Machine-learning estimates, not calculations

Task: estimate the surrogate HSE result for P_C–Se_C in 4H-SiC [#186].
Answer: pairing energy (positive = bound) for P_C^{+} + Se_C^{0} + e⁻ -> (P_C–Se_C)^{0} -0.07 eV

Task: estimate the ML-estimated HSE result for Re on W's site next to S on Se's site in 2H-WSe2 [P63/mmc].
Answer: pairing energy (positive = bound) for neutral defects -0.04 eV

Task: estimate the estimated HSE result for Ge_In–Sr_In in bixbyite In2O3 [#206].
Answer: pairing energy (positive = bound) for Ge_In^{+} + Sr_In^{0} -> (Ge_In–Sr_In)^{+} 0.52 eV

Task: estimate the ML-predicted HSE result for Si on Ga's site next to a vacancy of N in wurtzite GaN [P63mc] (remark: shallow levels aren't counted).
Answer: (+/0) CTL above the VBM 2.63 eV

Q: What does estimated HSE give for Ga_O–N_O in cubic Sc2O3 [#206]?
A: The pairing energy (positive = bound) for Ga_O^{3+} + N_O^{-} -> (Ga_O–N_O)^{2+} is 2.49 eV.

Q: What does ML-HSE give for Na_Ca–Ni_i in fluorite CaF2?
A: The pairing energy (positive = bound) for n-type limit, E_F = E_c is -0.25 eV.

Q: What does estimated HSE give for Fe_Zr–Be_i in monoclinic ZrO2 (remark: shallow levels aren't counted)?
A: The (2+/+) CTL above the VBM is 0.79 eV.

Task: estimate the surrogate HSE result for Mn_Cu–Sr_Cu in cuprite (Cu2O).
Answer: pairing energy (positive = bound) for neutral defects 0.49 eV